# ML estimates for materials that may not exist (not simulated directly)

We ran ML-r²SCAN on melt-quenched amorphous Hf₂₂W₁₂B₆₆ (at.%) (remark: a learned potential made the glass) and found that its density is 10.8 g/cm³.

When Ge1 Hf2 O8 Si1 in I4̄m2 is calculated with an ML model of an optimally tuned hybrid with spin-orbit coupling, the estimated band gap is 7.8 eV.

When Au1 Ga2 Rh1 Te4 in I4̄ is calculated with ML-r2SCAN+rVV10 (remark: without LO-TO splitting), the top optical phonon is 221 cm⁻¹.

We ran ML-r2SCAN+rVV10, quasi-harmonic to first order on Sr6SO7 in I-43d and found that its mean linear thermal expansion at 300 K by r2SCAN is 14 10⁻⁶/K.

When Ba6 O5 Se1 in C2/m is calculated with ML-HSE, the electronic permittivity is 3.9.

When the β-Al₁.₂₅In₀.₂₅Ga₀.₅O₃–β-Al₁.₂₅In₀.₅Ga₀.₂₅O₃ heterointerface, pseudomorphic on β-Ga₂O₃(001) is calculated with an ML model of a dielectric-dependent hybrid + SOC (remark: this method failed a lab check), the electron barrier from the first layer into the second is -0.2 eV.

When Ni4 Sb4 Ti3 in I4̄2m is calculated with ML-r²SCAN, the static permittivity is 25.

When Ga3 Ge3 Nb1 in R3̄m is calculated with ML-r²SCAN, the shear modulus is 50 GPa.